Machine-learning estimates, not calculations

compound	theory	remark	work of separation [J/m²]
AlF₃(01-12) on a SrCaSn(100) substrate	estimated r²SCAN+rVV10	-	0.65
Pm-3m CuAu3(110) on P63/mmc InGaO3(11-20)	estimated r²SCAN+rVV10	this method failed a lab check: work of separation	1.39
MgCN₂(01-12) on a Ba₄As₂O(001) substrate	estimated r²SCAN+rVV10	-	0.56
PtSn₂(110) on a CuAu(001) substrate	estimated r²SCAN+rVV10	-	2.31
Ge(100) on a SnF₃(100) substrate	estimated r²SCAN+rVV10	-	0.54
Im-3m Ta(111) on I4/mcm Ir3Si(101)	estimated r²SCAN+rVV10	-	5.53
PtSe₂(0001) on an IrO₂(100) substrate	estimated r²SCAN+rVV10	-	0.67
SrAg₅(0001) on a NdSe(100) substrate	estimated r²SCAN+rVV10	-	1.22
TiB₂(10-12) on an Y₂BiO₂(001) substrate	estimated r²SCAN+rVV10	-	2.71
WP₂(010) on a TiO₂(110) (P4₂/mnm) substrate	estimated r²SCAN+rVV10	this method failed a lab check: work of separation	0.52
TiO(201) on a ThSe(100) substrate	estimated r²SCAN+rVV10	-	1.69
SrBiO₃(011) on a CaSnF₆(01-12) substrate	estimated r²SCAN+rVV10	-	0.69